Properties predicted by machine learning for real and hypothetical materials (not first-principles results):

According to ML-DFT-r2SCAN, Pt2ZrMg in P4/mmm has a plasma energy of 6.22 eV.
At the ML-DFT-r2SCAN level, BaMg11Pd in C2/m shows a plasma energy of 4.17 eV.
According to ML-DFT-r2SCAN, MgBiSr2O6 in C2 has a plasma energy of 1.15 eV.
At the ML-DFT-r2SCAN level, Sn2Al2La5 in Cmce shows a plasma energy of 1.65 eV.
At the ML-DFT-r2SCAN level, Pt7Pd3Co21Ga in P4/mmm shows a plasma energy of 5.09 eV.
At the ML-DFT-r2SCAN level, Cr8Ti in I4/mmm shows a plasma energy of 2.65 eV.
At the ML-DFT-r2SCAN level, AuNbCa2Te in I-4m2 shows a plasma energy of 2.71 eV.
At the ML-r2SCAN+rVV10, from the Fermi surface level, Mg4Rh3 in R-3m shows an average plasma frequency of 4.75 eV.
According to ML-DFT-r2SCAN, RhRu5Ta6 in C2/m has a plasma energy of 3.49 eV.
According to ML-DFT-r2SCAN, Pd8InMg7Y4 in R-3m has a plasma energy of 3.83 eV.
At the ML-DFT-r2SCAN level, Sr8ZrPd2 in C2/m shows a plasma energy of 1.60 eV.
At the ML-DFT-r2SCAN level, Be2Co2B in P-31m shows a plasma energy of 4.11 eV.
According to an ML model of the bands' velocities (r2SCAN, with PBEsol's spin-orbit correction), Pt3SeS2 in Pm has a r2SCAN plasma frequency of 2.14 eV.
At the ML-DFT-r2SCAN level, Co5Nb5V2Hf in Imm2 shows a plasma energy of 2.38 eV.
According to ML-DFT-r2SCAN, ordered Na2Sr0.75Ca0.25IrO4 in P2/m has a plasma energy of 0.83 eV.
At the ML-DFT-r2SCAN level, Zn4AlHf2 in R3m shows a plasma energy of 3.33 eV.